According to ML-r2SCAN+rVV10, C15H13Cl2MnB3 [P-1, no. 2] has a volumetric mass density of 1.62 g/cm³.